About these data: all values are estimated by a machine-learned model of the named method and are neither calculated nor measured. Some random noise has been added.

Applied to a single Mo interstitial at the interface of Si(001) with an overlayer of amorphous Sc0.6La0.4O1.5 (remark: an idealized interface; a learned potential made the glass), surrogate r2SCAN gives the dopant segregation energy (best interface site relative to the semiconductor interior, negative if the interface is preferred) as about 0.5 eV.
The segregation energy per dopant atom for one Mg atom in place of a host Si atom at the boundary between Si(110) and a film of Ta (bcc) (remark: an idealized interface), according to surrogate r2SCAN, is -2.48 eV.
Property: bulk-to-interface transfer energy (dopant energy at the best interface site minus that in the semiconductor); system: an extra F atom between lattice sites at the plane of contact between TiB2 (AlB2 type) and Si(111) (remark: an idealized interface); surrogate r2SCAN value: -1.4 eV.
This section concerns C on the Si sublattice at the boundary between Si(001) and a film of VGe2 (CrSi2 type) (remark: an idealized interface), whose solute segregation energy (energy with the dopant at its preferred interface site less that with it in the semiconductor) in surrogate r2SCAN is -1.1 eV.
If you need the solute segregation energy (energy with the dopant at its preferred interface site less that with it in the semiconductor) for the In-on-Ge substitution at the interface of Ge(111) with an overlayer of YIn3 (remark: an idealized interface), surrogate r2SCAN gives -1.4 eV.
The surrogate r2SCAN prediction for the segregation energy per atom (most stable interface position minus a position inside the semiconductor) of an interface between Pb and Ge(001) containing Cl at an interstitial site (remark: an idealized interface) is about -4.0 eV.
Surrogate r2SCAN interfacial dopant segregation energy for substitutional Si on the Ge site at the boundary between Ge(110) and a film of Ca2In (relaxed from COD 7222694) (remark: an idealized interface): 0.5 eV.
Going by surrogate r2SCAN, the bulk-to-interface segregation energy for the W (bcc)/Ge(001) heterointerface hosting Si occupying one Ge site (remark: an idealized interface) should be -0.6 eV.
Our surrogate r2SCAN estimate of the energy of segregation (dopant at the optimal interface site minus dopant in the semiconductor) for the Sb-on-Si substitution at the Si(111) face beneath a layer of CaAl2 (remark: an idealized interface) is about -1.2 eV.
Method: surrogate r2SCAN; property: minimum segregation energy (interface minus semiconductor interior, at the most favourable site); structure: an interface between ErAs and Ge(110) containing Be occupying one Ge site (remark: an idealized interface); value: -1.7 eV.
With exchange and correlation described by surrogate r2SCAN, the segregation energy per atom (most stable interface position minus a position inside the semiconductor) for an interstitial Li atom at the SiGe(001) face beneath a layer of HfC (remark: an idealized interface) is -0.93 eV.
Here the interfacial dopant segregation energy for an extra N atom between lattice sites at the interface of VCoSi on Si(111) (remark: an idealized interface) is given by surrogate r2SCAN as about -1.5 eV.
